Machine-learning estimates, not calculations

Crystal & Functional & Work of separation W$_{sep}$ [J/m^2] \\
\hline
BaI$_{2}$ (001) (Pnma)/FeAs$_{2}$ (010) (Pnnm) & ML-predicted r2SCAN+rVV10 & 0.41 \\